Calculated results with some random noise added

{"formula": "β-Si3N4", "case": "V_Si defect paired with interstitial O at nearest-neighbour distance", "xc": "approximate HSE06", "remark": "the host may rearrange around v_Si–O_i(-6); v_Si–O_i(-6) may not be converged; v_Si–O_i can rearrange into a lower defect; v_Si(-4) may not be converged; v_Si can rearrange into a lower defect; the host may rearrange around O_i(-2)", "pair binding energy at total charge -6 [eV]": -1.96}
{"formula": "monoclinic HfO2", "sg": "P21/c", "case": "C_O substitutional defect directly beside the Y_Hf substitutional defect", "xc": "approximate HSE06", "0/-2 level, VBM-referenced [eV]": 3.15}
{"formula": "4H-SiC", "case": "substitutional Al on the Si sublattice paired with a F_C substitution", "xc": "approximate HSE06", "binding energy (positive if they attract) (Al_Si(-1) + F_C(+3) → Al_Si–F_C(+2)) [eV]": 2.19}
{"formula": "Hf0.5Zr0.5O2 in hafnia's polar orthorhombic form, with Hf and Zr in alternate (001) planes", "case": "La on Hf's site next to Mg on Hf's site", "xc": "approximate HSE06", "remark": "the host may rearrange around La_Hf–Mg_Hf(+2); the host may rearrange around La_Hf(+1); the host may rearrange around Mg_Hf(+1); a lower state of Mg_Hf(+1) may be missing", "binding energy of the pair in charge state +2 [eV]": 0.87}